Formula  Space group  System  Theory  Remark  Result
praseodymium europium yttrium telluride Pr4Eu3Y2Te12  C2/c, monoclinic  -  ML-HSE06  4f levels left out  predicted band gap 0.96 eV
BAs  R3m  interstitial H  an ML model of the study of a defect (r2SCAN, against HSE06's band edges)  further charges may be stable  defect's formation energy in mid-gap, under the growth that favours it 2.89 eV
amorphous Sc-Si-Ti-O-N (cation ratio Sc:Si:Ti = 49:48:3, N/(N+O) = 0.1)  -  -  an ML model of a learned potential  -  density 3.08 g/cm³
magnesium barium oxide MgBaO2  R-3m, rhombohedral  (01-12) surface  an ML model of the study of adsorption in HSE06 (starting from r2SCAN+rVV10's structures)  -  adsorption energy of CO by HSE06 -0.57 eV
amorphous silicon-carbon (92 at.% Si and 8 at.% C, ρ = 2.317 g/cm³)  -  -  ML-r2SCAN+rVV10  a learned potential made the glass  formation energy 0.29 eV/atom
strontium neodymium bismuth oxide Sr2NdBiO6  P21/c, monoclinic  -  ML-r²SCAN  -  mean electron mass 0.69 m_e
MoFe3  P63/mmc  -  ML-r²SCAN  -  plasma frequency 3.38 eV
yttrium vanadium palladium selenide YVPd8Se3  R-3m, rhombohedral  (0001) surface  ML-r²SCAN  -  surface energy 0.55 J/m2
dysprosium iridium silicide DyIrSi  Pnma, orthorhombic  -  ML-HSE06  4f levels left out  predicted band gap 0.00 eV
ZrGeSe3S  Cmc21  (130) surface  ML-r2SCAN+rVV10  -  surface energy 0.39 J/m2
Sn2AsSe4  Fdd2  -  ML-HSE06  -  predicted band gap 0.00 eV
Cu2SiS3(010) (Cc)/Na2Te(110) (Fm-3m) interface  -  -  ML-r2SCAN+rVV10 with HSE06 band edges  -  valence offset (film less substrate) 0.43 eV
C7H4BrN  P21/c, monoclinic  -  ML-r2SCAN+rVV10  -  energy of formation 0.09 eV/atom
cesium potassium gold arsenide CsK2Au3As2  R-3m, rhombohedral  -  ML-r2SCAN+rVV10  -  hole mass 0.54 m_e
H7C6N2  P212121  -  ML-r2SCAN+rVV10  -  shear modulus 5.7 GPa
W(110) on top of NbB(111)  -  -  ML-r2SCAN+rVV10  this method failed a lab check  work of separation 5.26 J/m²
Ir(001) on top of YF3(111)  -  -  ML-r2SCAN+rVV10 with HSE06 band edges  -  electron barrier 4.84 eV
CuTe in bilayer form  -  -  ML-r2SCAN+rVV10  this method failed a lab check  work of separation 0.344 J/m²
Pmn21 Cu2ZnSiS4(010) on P213 RuSi(110)  -  -  ML-r2SCAN+rVV10  this method failed a lab check  work of separation 1.16 J/m²
amorphous Ge–Sb–Se (17 at.% Ge, 12 at.% Sb and 71 at.% Se)  -  -  an ML model of a learned potential  -  density 4.36 g/cm³
junction between BaTiO3 and Ba0.5Ca0.5Sn0.75Ge0.25O3 on a (001) NaTa0.75Nb0.25O3 substrate  -  -  an ML model of a dielectric-dependent hybrid + SOC  this method failed a lab check  electron barrier from the first layer into the second -0.03 eV
Li2Ga3Re2Hg3B3O20  Cm, monoclinic  -  ML-r2SCAN, quasi-harmonic to first order  -  mean linear thermal expansion at 300 K by r2SCAN 8.8 10⁻⁶/K
Zr3GeO8  I-42m, tetragonal  single Ge ↔ Zr site swap, charge: 0  ML-r²SCAN  -  energy to exchange two nearby atoms 1.32 eV
amorphous HfCaOx (Hf:Ca = 76:24)  -  -  ML-r²SCAN  a learned potential made the glass  static dielectric constant 17.4